# Predictions of a model fitted to DFT for possibly hypothetical materials (not first-principles results)

[ML-r²SCAN] BiRu/a-ZrO2 (remark: a learned potential made the glass; this method failed a lab check): effective work function = 4.34 eV
[ML-r²SCAN] La3Tl on amorphous ZrO2 (remark: a learned potential made the glass; this method failed a lab check): effective work function = 3.57 eV
[ML-r²SCAN] crystalline Ti3VN4 on amorphous ZrO2 with 2 O/nm² between them (remark: a learned potential made the glass; this method failed a lab check): effective work function = 4.18 eV
[ML-r²SCAN] crystalline MoTiN2 on amorphous HfO2 (remark: a learned potential made the glass; this method failed a lab check): effective work function = 3.83 eV
[ML-r²SCAN] crystalline NbRu/a-HfO2, with 4.5 interfacial O atoms per nm² (remark: a learned potential made the glass; this method failed a lab check): effective work function = 4.37 eV
[ML-r²SCAN] BaSr/a-HfO2 (remark: a learned potential made the glass; this method failed a lab check): effective work function = 3.24 eV
[ML-r²SCAN] W3Os/a-HfO2 (remark: a learned potential made the glass; this method failed a lab check): effective work function = 3.97 eV
[ML-r²SCAN] crystalline CdTi/a-HfO2, with 4.5 interfacial O atoms per nm² (remark: a learned potential made the glass; this method failed a lab check): effective work function = 3.79 eV
[ML-r²SCAN] Cu3Ru/a-Al2O3, with 7 interfacial O atoms per nm² (remark: a learned potential made the glass; this method failed a lab check): effective work function = 5.84 eV
[ML-r²SCAN] Bi3Tc on amorphous HfO2 (remark: a learned potential made the glass; this method failed a lab check): effective work function = 4.33 eV
[ML-r²SCAN] crystalline Nb3W/a-HfSiO4, with 4.5 interfacial O atoms per nm² (remark: a learned potential made the glass; this method failed a lab check): effective work function = 4.29 eV
[ML-r²SCAN] crystalline Mo3Pd/a-HfSiO4 (remark: a learned potential made the glass; this method failed a lab check): effective work function = 4.37 eV
[ML-r²SCAN] largely disordered Tl3Hf/a-ZrO2 (remark: a learned potential made the glass; this method failed a lab check): effective work function = 3.64 eV
[ML-r²SCAN] crystalline MoNb on amorphous HfO2 (remark: a learned potential made the glass; this method failed a lab check): effective work function = 3.89 eV
[ML-r²SCAN] CoTc/a-ZrO2, with 7 interfacial O atoms per nm² (remark: a learned potential made the glass; this method failed a lab check): effective work function = 5.01 eV
[ML-r²SCAN] Mo3Pd on amorphous HfO2 (remark: a learned potential made the glass; this method failed a lab check): effective work function = 4.04 eV